In place of calculations or measurements, all entries below give a machine-learned model's estimate of what the named method would yield. Some random noise has been added.

Modelling the centre in monolayer MoSe2 resulting from the capture of a single Nb adatom by a vacancy left by a missing Se atom with ML-HSE06, one finds that the neutral-pair binding energy (positive when the pair is more stable than its separate neutral parts) is about 2.7 eV.
In this work, the neutral-state binding energy for Bi at a site normally held by In next to the P monovacancy in InP (F-43m) at the ML-HSE06 level is about 1.8 eV.
The ML-HSE06 functional places the neutral-pair binding energy for an extra Ni atom between lattice sites adjacent to the Br_O substitutional defect in HfSiO4 at -0.52 eV.
With ML-HSE06, the binding energy (separated minus paired, all defects neutral) for one O atom adsorbed on the sheet with substitutional F on the S site as its nearest neighbour in monolayer WS2 is 2.11 eV.
If you need the defect-pair binding energy for the W_In substitutional defect next to the V_In defect in crystalline InGaZnO4, with Ga and Zn ordered in rows (remark: all defects neutral), ML-HSE06 gives about 3.5 eV.
The table lists the ML-HSE06 pair binding energy for the F-on-O substitution and one Zr atom in place of a host Ti atom side by side in SrTiO3 (remark: all defects neutral) as 1.0 eV.
In the ML-HSE06 description of ZrO2 containing W substituting for Zr and the Pt interstitial as nearest neighbours, the neutral-pair binding energy is 3.4 eV.
